Surrogate-model predictions for known or invented materials (not first-principles results):

Q: What does ML-HSE06 give for YSiAlOx glass (Y:Si:Al = 45:37:18) (remark: a learned potential made the glass)?
A: The estimated band gap (tail states included) is 5.6 eV.

Q: What does ML-r2SCAN and HSE06 give for Cs2NdScTe4 (space group Pmma)?
A: The ε_s is 13.

Task: estimate the ML-r²SCAN result for the (010) surface of Ti2Zn2Ge2PN (space group P21).
Answer: WF 4.4 eV

Task: estimate the ML model of a dielectric-dependent hybrid+SOC result for LaAlO3/Ba0.5Pb0.5TiO3 on Sr0.5Pb0.5HfO3(001) (remark: this method failed a lab check).
Answer: E_c(Ba0.5Pb0.5TiO3) - E_c(LaAlO3) -1.8 eV